Predictions of a model fitted to DFT for materials that may not exist (not simulated directly)

[ML-r²SCAN+rVV10 with HSE06 band edges] KCl(001) (rock salt type)/Ir(001) interface: n-type SBH = 3.19 eV
[ML-r²SCAN+rVV10 with HSE06 band edges] Ga2O3(0001) (corundum structure)/Rh(111) interface: n-type SBH = 2.14 eV
[ML-r²SCAN+rVV10 with HSE06 band edges] Li2SiO3(100) (lithium metasilicate type)/Rh(111) interface: n-type SBH = 3.65 eV
[ML-r²SCAN+rVV10 with HSE06 band edges] CaWO4(001) (scheelite type)/Pb(001) interface: n-type SBH = 1.00 eV
[ML-r²SCAN+rVV10 with HSE06 band edges] Re(0001) on BaWO4(101) (scheelite structure): n-type SBH = 2.06 eV
[ML-r²SCAN+rVV10 with HSE06 band edges] LiYF4(101) (scheelite type)/Pb(111) interface: n-type SBH = 3.83 eV
[ML-r²SCAN+rVV10 with HSE06 band edges] MgF2(110) (rutile type)/Pt3Sn(111) interface: n-type SBH = 3.29 eV
[ML-r²SCAN+rVV10 with HSE06 band edges] Al(111) on LiNbO3(11−20) (lithium niobate structure): n-type SBH = 0.59 eV
[ML-r²SCAN+rVV10 with HSE06 band edges] ZnGa2O4(001) (spinel type)/Re(0001) interface: n-type SBH = 0.96 eV
[ML-r²SCAN+rVV10 with HSE06 band edges] Al2SiO5(001) (andalusite type)/CuPd(110) interface: n-type SBH = 3.94 eV
[ML-r²SCAN+rVV10 with HSE06 band edges] SnO2(110) (rutile type)/K(110) interface: n-type SBH = -0.73 eV
[ML-r²SCAN+rVV10 with HSE06 band edges] CaO(110) (rock salt type)/Au(001) interface: n-type SBH = 2.82 eV
[ML-r²SCAN+rVV10 with HSE06 band edges] MgCO3(10−14) (calcite type)/Ru(0001) interface: n-type SBH = 2.67 eV
[ML-r²SCAN+rVV10 with HSE06 band edges] Sn(100) on YF3(010) (β-YF3 structure): n-type SBH = 3.74 eV
[ML-r²SCAN+rVV10 with HSE06 band edges] AlF3(01−12) (rhombohedral trifluoride type)/Y(0001) interface: n-type SBH = 2.46 eV
[ML-r²SCAN+rVV10 with HSE06 band edges] B2O3(01−11) (trigonal boria type)/Rh(111) interface: n-type SBH = 3.61 eV
[ML-r²SCAN+rVV10 with HSE06 band edges] MgTiO3(0001) (ilmenite type)/Au(001) interface: n-type SBH = 3.06 eV
[ML-r²SCAN+rVV10 with HSE06 band edges] NaTaO3(010) (orthorhombic perovskite type)/Cu3Au(111) interface: n-type SBH = 0.69 eV
[ML-r²SCAN+rVV10 with HSE06 band edges] LiAlO2(100) (γ-LiAlO2 type)/La(001) interface: n-type SBH = 1.15 eV
[ML-r²SCAN+rVV10 with HSE06 band edges] MgSiN2(100) (β-NaFeO2 type)/Ti(0001) interface: n-type SBH = 2.42 eV
[ML-r²SCAN+rVV10 with HSE06 band edges] NaCl(110) (rock salt type)/Pd(001) interface: n-type SBH = 2.86 eV
[ML-r²SCAN+rVV10 with HSE06 band edges] YPO4(100) (zircon type)/Ir(001) interface: n-type SBH = 4.26 eV
[ML-r²SCAN+rVV10 with HSE06 band edges] LaOCl(001) (matlockite type)/K(110) interface: n-type SBH = 0.33 eV
[ML-r²SCAN+rVV10 with HSE06 band edges] Zr-terminated CaZrO3(010) (orthorhombic perovskite type)/Cd(0001) interface: n-type SBH = 2.02 eV